formula & space group & system & theory & result \\
\hline
BeGeSb$_{2}$ & #122 & - & ML-r2SCAN+rVV10 and r2SCAN & maximum piezoelectric strain constant in shear 2.0 pC/N \\
Ca$_{5}$Cr$_{3}$O$_{12}$ & #62 & - & ML-r2SCAN+U & sound velocity v$_{T}$ (shear mode) 3.6 km/s \\
GeTa(AsO$_{4}$)$_{3}$ & #161 & - & ML-r2SCAN shifted to the HSE06 gap & ordinary-ray index of refraction at a wavelength of 589 nm 1.8 \\
Ca5Al7In6Ga6 & I4mm & - & ML-r2SCAN & Young's modulus (Y) 56 GPa \\
Hf$_{3}$FeIr$_{2}$Ga$_{3}$ & #174 & - & ML-r2SCAN & elastic anisotropy (universal index) 0.6 \\
Rh$_{2}$IrSi & #71 & - & ML-r2SCAN & mean imaginary part of the interband dielectric function from 800 to 2500 nm 44 \\
SiTa(PO4)3 & R3c & - & ML-r2SCAN & bulk modulus under hydrostatic loading 93 GPa \\
NaNd$_{2}$ReO$_{6}$ & #14 & - & ML-r2SCAN shifted to the HSE06 gap & birefringence (λ = 589 nm) 0.4 \\
BaCr$_{2}$SiN$_{4}$ & #194 & - & ML-r2SCAN & ε″ (interband, 0.5 eV) 5 \\
Mg$_{2}$FeS$_{3}$ & #2 & - & ML-r2SCAN+U & cell volume per atom 18 Å³/atom \\
NiZn$_{2}$Si$_{2}$ & #12 & - & ML-r2SCAN & ε″ (interband, 1 eV) 27 \\
Sc$_{4}$Y$_{2}$O$_{9}$ & #165 & at 300 K & ML-r2SCAN & Wigner coherence term as a percentage of total κ$_{L}$ 9 \\
CaGdMgAl2Si3O12(OH) & P21/m & - & ML-r2SCAN & K/G 1.7 \\
Fe$_{3}$Y$_{2}$Se$_{2}$ & #12 & - & ML-r2SCAN & R at λ = 650 nm 44 % \\
V$_{2}$Rh$_{2}$InBi & #122 & - & ML-r2SCAN shifted to the HSE06 gap & photon energy at which the direct absorption coefficient reaches 10 μm⁻¹ 1.5 eV \\
Zn4Rh3Al & P4/mmm & - & ML-r2SCAN & sound velocity v$_{T}$ (shear mode) 2.8 km/s \\